1. In2SnS [P-4m2, #115]: ML-r²SCAN+rVV10 cohesive energy 3.18 eV/atom
2. CaNiAgGa2 [I-4m2]: ML-r²SCAN sunlight absorbed by an opaque piece 31.4 %
3. Ca4AgSb2P2PtAu2 [P1, #1]: ML-r²SCAN transverse sound speed 2.10 km/s
4. Sn2NiGa3 [Cm, #8]: ML-r²SCAN states at Fermi level with spin-orbit coupling 0.331 per eV per atom
5. P6/mmm VB2(10-11) on Fm-3m TaN(100), fit 2: ML-r²SCAN+rVV10 shortest distance across 2.17 Å
6. PdCoO2(01-12)/LaRh(010) junction: ML-r²SCAN+rVV10 contact potential 2.30 eV
7. CsCoGeCl6 [C2, #5]: ML-r²SCAN+U+rVV10 shifted to the HSE06 gap refractive index at 589 nm (along c) 1.78
8. Sr2MgAs2 [Cmc21, #36]: ML-r²SCAN+rVV10 and r²SCAN hole Frohlich coupling 1.20
9. Sr8Ga3Sb2 [Cmmm, #65]: ML-r²SCAN permittivity at 633 nm (ε1) 4.5
10. CaSrPd2Sn2 [P-3m1, #164]: ML-r²SCAN Debye temperature 212 K
11. Y2Cu17 [R-3m]: ML-r²SCAN least unscreened plasma energy over polarisations 4.27 eV
12. Hf3GeSi [Cmmm, #65]: ML-r²SCAN zero point energy 33.1 meV/atom
13. Ti2Mn7HAu3C5 [P-3m1, #164]: ML-r²SCAN reflectance (650 nm) 55.7 %
14. Ba6FeCo [I4/mmm, #139]: ML-r²SCAN lowest plasmon 6.6 eV
15. RuAu3 [P4/nmm, #129]: ML-r²SCAN estimated band gap with spin-orbit coupling 0.00 eV
16. Na4MgNi3S4O2 [Cm, #8]: ML-r²SCAN+rVV10 shifted to the HSE06 gap onset of direct absorption at 1 per μm 2.80 eV
17. La2MoPt6B [R-3m, #166]: ML-r²SCAN density 14.1 g/cm³
18. ScAsS4 [I-4, #82]: ML-r²SCAN+rVV10 and r²SCAN largest clamped film e31f 0.207 C/m²
19. Ni4OAu [P4/mmm, #123]: ML-r²SCAN elastic constant (C44) 51.2 GPa
20. MgTa10Zn4Ag4 [I4mm, #107]: ML-r²SCAN sunlight absorbed by an opaque piece 39.9 %
21. Te2As3 [C2/m, #12]: ML-r²SCAN with spin–orbit coupling conduction spin splitting 0.0 meV
22. Cu15As4 [I-43d, #220]: ML-r²SCAN vibrational free energy (200 K) 0.9 meV/atom
23. GaScS3 [R3c], at 300 K: ML-r²SCAN lattice thermal conductivity 3.14 W/(m K)
24. Ba2MgP2 [P21/c, #14]: ML-r²SCAN with spin–orbit coupling r2SCAN gap with the coupling 1.52 eV
25. Fe8CoBi2O16 [P21/c, #14], for T = 300 K: ML-r²SCAN+U frequency below which heat is carried (90%) 175 cm-1
26. O2Mg4IrCu [Amm2, #38]: ML-r²SCAN transverse sound speed 3.13 km/s
27. Ti4Mn4Cu3Ni9 [Cm, #8]: ML-r²SCAN elastic constant (C66) 98.5 GPa
28. SrS(100)/cubic C(100) junction: ML-r²SCAN+rVV10 interface dipole -2.53 eV
29. ScPd2Cu2 [I4/mmm, #139]: ML-r²SCAN states at Fermi level with spin-orbit coupling 0.358 per eV per atom
30. K6CdP2Te [R-3m, #166], Ba_K, under the most favorable growth conditions for the defect: ML-r²SCAN+rVV10 with HSE06 band edges (remark: further charges may be stable) formation energy with Fermi level at valence band top (charge 0) 0.80 eV
31. Mg2RhAl4Ge2 [I4/mmm]: ML-r²SCAN resistivity times mean free path along best axis 23.5 ×10⁻¹⁶ Ω m²
32. AgGePO6 [P312, #149]: ML-r²SCAN volume 10.4 Å³/atom